ML estimates for materials that may not exist (not simulated directly):

At the ML-DFT-r2SCAN level, TlCaI₂Cl [Cmcm, no. 63] shows a r2SCAN band gap without spin-orbit coupling of 3.65 eV.

According to ML-DFT-r2SCAN, C₁₂H₁₄ClCo₃ [P1̄, no. 2] has a r2SCAN band gap without spin-orbit coupling of 1.77 eV.

At the ML-DFT-r2SCAN level, Np3SBr3Cl4 [P3m1] shows a r2SCAN band gap without spin-orbit coupling of 1.36 eV.

At the ML-DFT-r2SCAN level, BeGa2S4 [I-4] shows a r2SCAN band gap without spin-orbit coupling of 3.22 eV.